Estimates for ideal, clean interfaces

formula	theory	remark	work of separation [J/m2]
P63/mmc Ti2InN(0001) on Fm-3m DyH2(111)	ML-predicted r2SCAN+rVV10	-	2.51
R-3m AgInO2(01-12) on Fm-3m LiF(100)	ML-predicted r2SCAN+rVV10	-	0.48
HfSi2(111) (C49 structure) covered by Au(001)	ML-predicted r2SCAN+rVV10	this method has passed no lab check, and failed one on pairs that react	2.44
Na2S(110) (Fm-3m) grown on CuAlSe2(110) (I-42d)	ML-predicted r2SCAN+rVV10	-	0.77
Ti2AlN(0001) (P63/mmc) grown on MgIn2S4(100) (Fd-3m)	ML-predicted r2SCAN+rVV10	this method failed a lab check: work of separation	2.86
LaZn(100) (Pm-3m) grown on ZrN(100) (Fm-3m)	ML-predicted r2SCAN+rVV10	-	2.13
R-3 La4Ti3O12(0001) on Pnma YScO3(110)	ML-predicted r2SCAN+rVV10	-	2.01
Fm-3m HfB12(111) on Pm-3m TiRu(111)	ML-predicted r2SCAN+rVV10	-	5.25
CuSe2(010) (Pnnm) grown on NbRuSb(110) (F-43m)	ML-predicted r2SCAN+rVV10	this method failed a lab check: work of separation	1.73
Sc3InN(100) (Pm-3m) grown on MoS2(0001) (P63/mmc)	ML-predicted r2SCAN+rVV10	this method failed a lab check: work of separation	1.51
VH2(110) (Fm-3m) grown on Au(110) (Fm-3m)	ML-predicted r2SCAN+rVV10	-	2.46
Fm-3m ZrB12(110) on Fm-3m Cu(110)	ML-predicted r2SCAN+rVV10	-	4
Cs(110) (Im-3m) grown on Hf2Si(101) (I4/mcm)	ML-predicted r2SCAN+rVV10	-	0.68
YPt2(110) (Fd-3m) grown on YCrO3(001) (Pnma)	ML-predicted r2SCAN+rVV10	this method failed a lab check: work of separation	2.17
Fm-3m LuS(100) on Im-3m K(111)	ML-predicted r2SCAN+rVV10	-	0.3
Cu(110) (Fm-3m) grown on TbMg(111) (Pm-3m)	ML-predicted r2SCAN+rVV10	-	2.74
Mo3Si(111) (Pm-3n) grown on MgCl2(0001) (P-3m1)	ML-predicted r2SCAN+rVV10	this method failed a lab check: work of separation	0.61
MgPd(100) (Pm-3m) grown on RuO2(101) (P42/mnm)	ML-predicted r2SCAN+rVV10	-	2.82
Pb(111) (Fm-3m) grown on LaSn3(111) (Pm-3m)	ML-predicted r2SCAN+rVV10	-	1.05
Nb5Te4(110) (I4/m) grown on Al(110) (Fm-3m)	ML-predicted r2SCAN+rVV10	-	0.84
Nb3Au(110) (Pm-3n) grown on YZn(110) (Pm-3m)	ML-predicted r2SCAN+rVV10	-	3.42
Pt3Si(110) (C2/m) grown on CuTe(001) (Pmmn)	ML-predicted r2SCAN+rVV10	-	0.98
ZrTe5(010) (Cmcm) grown on TaGe2(10-11) (P6222)	ML-predicted r2SCAN+rVV10	-	0.96
BaNiF6(11-20) (R-3m) grown on Sr3SiO5(101) (P4/ncc)	ML-predicted r2SCAN+rVV10	-	1.29
Ba3TiS5(001) (I4/mcm) grown on Sr3Sn2O7(100) (Cmcm)	ML-predicted r2SCAN+rVV10	-	0.57
Hf5Te4(100) (I4/m) grown on YSi(010) (Cmcm)	ML-predicted r2SCAN+rVV10	-	0.74
P63/mmc Nb2AlC(0001) on Fd-3m Si(111)	ML-predicted r2SCAN+rVV10	this method failed a lab check: work of separation	3.78
YSi2(10-11) (P6/mmm) grown on RbSmO2(0001) (R-3m)	ML-predicted r2SCAN+rVV10	this method failed a lab check: work of separation	0.3
Rb2P3(111) (Fmmm) grown on RbSmSe2(0001) (R-3m)	ML-predicted r2SCAN+rVV10	-	0.24
Al2O3(100) (C2/m) grown on LaYO3(100) (Pnma)	ML-predicted r2SCAN+rVV10	-	1.27
Ni2Ge(001) (Pnma) grown on SrO(100) (Fm-3m)	ML-predicted r2SCAN+rVV10	this method failed a lab check: work of separation	1.31
Ir2Si(001) (Pnma) grown on Th(100) (Fm-3m)	ML-predicted r2SCAN+rVV10	-	4.29